Estimated by a model fitted to DFT

Q: What does estimated r²SCAN+rVV10 give for CuSe2(101) deposited on TaRuSb(100) (remark: this method failed a lab check: work of separation)?
A: The ideal work of separation is 2.36 J/m2.

Task: estimate the estimated r²SCAN+rVV10 result for RuAl(110) deposited on TmAu(111).
Answer: ideal work of separation 3.14 J/m2

Task: estimate the estimated r²SCAN+rVV10 result for RuSb2(010) deposited on HfS3(001).
Answer: ideal work of separation 0.28 J/m2

Task: estimate the estimated r²SCAN+rVV10 result for Cs2HgO2(001) deposited on cubic BN(110).
Answer: ideal work of separation 0.4 J/m2

Task: estimate the estimated r²SCAN+rVV10 result for tetragonal MoO2(100) deposited on Hf(0001).
Answer: ideal work of separation 4.22 J/m2

Q: What does estimated r²SCAN+rVV10 give for the Ce(111)–TiO2(101) (anatase structure) interface (remark: this method failed a lab check: a work of adhesion's change between two substrates)?
A: The ideal work of separation is 2.23 J/m2.

Task: estimate the estimated r²SCAN+rVV10 result for Ir3Si(001) deposited on Ta5N6(10-10).
Answer: ideal work of separation 5.09 J/m2

Q: What does estimated r²SCAN+rVV10 give for LuPd(100) deposited on BaTe(100) (remark: this method failed a lab check: work of separation)?
A: The ideal work of separation is 1.07 J/m2.

Q: What does estimated r²SCAN+rVV10 give for YAg(100) deposited on V3Sb(100)?
A: The ideal work of separation is 3.22 J/m2.

Q: What does estimated r²SCAN+rVV10 give for the Ru(0001)–PbWO4(001) (scheelite structure) interface (remark: this method failed a lab check: a work of adhesion's change between two substrates)?
A: The ideal work of separation is 1.25 J/m2.

Task: estimate the estimated r²SCAN+rVV10 result for NbTe2(10-1) deposited on Hf5Te4(110).
Answer: ideal work of separation 0.75 J/m2

Q: What does estimated r²SCAN+rVV10 give for Pm-3m FeRh(100) on R-3m KHoS2(10-14) (remark: this method failed a lab check: work of separation)?
A: The ideal work of separation is 1.77 J/m2.

Task: estimate the estimated r²SCAN+rVV10 result for RhTe(10-10) deposited on SrY2O4(100) (remark: this method failed a lab check: work of separation).
Answer: ideal work of separation 0.46 J/m2

Task: estimate the estimated r²SCAN+rVV10 result for LiGa(111) deposited on Pt2B(0001).
Answer: ideal work of separation 2.43 J/m2

Q: What does estimated r²SCAN+rVV10 give for Fe(100) deposited on BAs(110) (remark: this method failed a lab check: work of separation)?
A: The ideal work of separation is 3.24 J/m2.

Q: What does estimated r²SCAN+rVV10 give for the AgMg(110)–TiO2(001) (brookite structure) interface (remark: this method failed a lab check: a work of adhesion's change between two substrates)?
A: The ideal work of separation is 1.15 J/m2.

Task: estimate the estimated r²SCAN+rVV10 result for CuInS2(110) deposited on ZrGeTe4(010).
Answer: ideal work of separation 0.35 J/m2

Q: What does estimated r²SCAN+rVV10 give for TaSe3(10-2) deposited on HfS3(001) (remark: this method failed a lab check: work of separation)?
A: The ideal work of separation is 0.2 J/m2.

Q: What does estimated r²SCAN+rVV10 give for PdTe2(0001) deposited on SnTe(111) (remark: this method failed a lab check: work of separation)?
A: The ideal work of separation is 0.41 J/m2.

Q: What does estimated r²SCAN+rVV10 give for Ta2C(10-10) deposited on GdNbO4(010) (remark: this method failed a lab check: work of separation)?
A: The ideal work of separation is 2.22 J/m2.

Q: What does estimated r²SCAN+rVV10 give for YbIn(110) deposited on TiS2(0001) (remark: this method failed a lab check: work of separation)?
A: The ideal work of separation is 1.91 J/m2.

Task: estimate the estimated r²SCAN+rVV10 result for TiTc(110) deposited on V3S(100).
Answer: ideal work of separation 4.42 J/m2

Q: What does estimated r²SCAN+rVV10 give for Lu2WO6(001) deposited on BiAlO3(11-20)?
A: The ideal work of separation is 2.64 J/m2.

Q: What does estimated r²SCAN+rVV10 give for Cr3C2(001) deposited on ZnTe(110) (remark: this method failed a lab check: work of separation)?
A: The ideal work of separation is 1.94 J/m2.

Task: estimate the estimated r²SCAN+rVV10 result for Ti3Se4(11-20) deposited on HfSiS(001).
Answer: ideal work of separation 0.49 J/m2

Task: estimate the estimated r²SCAN+rVV10 result for AlNbO4(001) deposited on SrTiO3(100).
Answer: ideal work of separation 1.93 J/m2

Task: estimate the estimated r²SCAN+rVV10 result for P63/mmc Lu(10-10) on Pnma PdSi(011).
Answer: ideal work of separation 4.07 J/m2

Task: estimate the estimated r²SCAN+rVV10 result for InSe(0001) [P6_3/mmc] deposited on TaVO5(100).
Answer: ideal work of separation 0.15 J/m2

Q: What does estimated r²SCAN+rVV10 give for α-W(110) deposited on rhombohedral Ga2O3(01-12) (remark: this method failed a lab check: work of separation)?
A: The ideal work of separation is 2.69 J/m2.

Q: What does estimated r²SCAN+rVV10 give for Fm-3m SnTe(100) on F-43m GaSb(100)?
A: The ideal work of separation is 0.73 J/m2.

Q: What does estimated r²SCAN+rVV10 give for Ni2B(110) deposited on Li2PdO2(001) (remark: this method failed a lab check: work of separation)?
A: The ideal work of separation is 1.72 J/m2.

Q: What does estimated r²SCAN+rVV10 give for LuN(100) deposited on B6O(01-12)?
A: The ideal work of separation is 1.89 J/m2.